Surrogate-model predictions (not simulated directly).

ML-r2SCAN+rVV10 predicts that amorphous Hf63Al19Sc13Mg5 oxide (remark: a learned potential made the glass) has an average cation coordination number of 5.95.
ML-r2SCAN+rVV10 gives amorphous Si44Fe40Ta16 oxide (remark: a learned potential made the glass) an average cation coordination number of 4.47.
ML-r2SCAN+rVV10 gives B2O3-HfO2-SiO2 glass (molar ratio 58.7:31.7:9.5) (remark: a learned potential made the glass) an average cation coordination number of 3.80.
ML-r2SCAN+rVV10 predicts that amorphous Ga54Sn41Se5 oxide (remark: a learned potential made the glass) has an average cation coordination number of 5.21.
ML-r2SCAN+rVV10 predicts that In2O3-Ga2O3-Al2O3 glass (molar ratio 59:28:13) (remark: a learned potential made the glass) has an average cation coordination number of 5.18.
ML-r2SCAN+rVV10 gives Nb2O5-Ta2O5-TiO2-Ga2O3 glass (molar ratio 33.3:29.1:29.1:8.5) (remark: a learned potential made the glass) an average cation coordination number of 5.46.
ML-r2SCAN+rVV10 gives amorphous Ti60Zr30Al10 oxide (remark: a learned potential made the glass) an average cation coordination number of 5.87.
ML-r2SCAN+rVV10 gives Al2O3-SiO2-Y2O3 glass (molar ratio 30.1:52.9:16.9) (remark: a learned potential made the glass) an average cation coordination number of 4.75.